Estimates for ideal, clean interfaces

When CoGe (001) deposited on Ge₄As₂Te₇ (0001) is calculated with estimated r2SCAN+rVV10 (remark: this method failed a lab check: work of separation), the work of separation per unit area is 1.5 J/m2.
We ran estimated r2SCAN+rVV10 on Cs₂SnCl₆ (110) deposited on hexagonal CdS (112̄0) and found that its work of separation per unit area is 0.2 J/m2.
We ran estimated r2SCAN+rVV10 on HoTl (100) deposited on KZnF₃ (100) (remark: this method failed a lab check: work of separation) and found that its work of separation per unit area is 3.1 J/m2.
When Sc₂C (011̄1) deposited on Ta₅B₆ (010) is calculated with estimated r2SCAN+rVV10, the work of separation per unit area is 4 J/m2.
When the Ti (0001)/HfO₂ (111) (baddeleyite type) interface is calculated with estimated r2SCAN+rVV10 (remark: this method failed a lab check: a work of adhesion's change between two substrates), the interface separation energy is 2.8 J/m2.
When P4/mmm TiAl(101) on I-42d AgGaTe2(101) is calculated with estimated r2SCAN+rVV10 (remark: this method failed a lab check: work of separation), the work of separation per unit area is 1.6 J/m2.
When TiRe (110) deposited on RbNdSe₂ (0001) is calculated with estimated r2SCAN+rVV10 (remark: this method failed a lab check: work of separation), the work of separation per unit area is 0.5 J/m2.
We ran estimated r2SCAN+rVV10 on NiSb (0001) deposited on V₂GaC (0001) and found that its work of separation per unit area is 4.4 J/m2.
We ran estimated r2SCAN+rVV10 on the CuAu (101)/Sn-ended orthorhombic perovskite-type SrSnO₃ (010) interface (remark: this method failed a lab check: a work of adhesion's change between two substrates) and found that its interface separation energy is 1.3 J/m2.
When PtCoO₂ (0001) deposited on TiS₂ (0001) is calculated with estimated r2SCAN+rVV10 (remark: this method failed a lab check: work of separation), the work of separation per unit area is 3.3 J/m2.
When AlB₂ (101̄1) deposited on TaN (101̄0) [P6̄m2] is calculated with estimated r2SCAN+rVV10, the work of separation per unit area is 2.1 J/m2.
We ran estimated r2SCAN+rVV10 on the Sr (001)/ζ-Fe2N-type V₂C (110) interface (remark: this method has passed no lab check, and failed one on pairs that react) and found that its interface separation energy is 2 J/m2.